Estimated by a model fitted to DFT

When the hexagonal Pt2B(10-10)/trigonal Mg4Ta2O9(0001) interface is calculated with ML-estimated r2SCAN+rVV10 (remark: this method failed a lab check: work of separation), the work of separation is 0.97 J/m².

We ran ML-estimated r2SCAN+rVV10 on the hexagonal WN(10-10)/cubic NbC(100) interface and found that its work of separation is 1.06 J/m².

When P63mc AlN(10-10) on Cmc21 Si2N2O(110) is calculated with ML-estimated r2SCAN+rVV10, the work of separation is 1.86 J/m².

When the rhombohedral Bi(0001)/cubic Xe(111) interface is calculated with ML-estimated r2SCAN+rVV10 (remark: this method failed a lab check: work of separation), the work of separation is 0.19 J/m².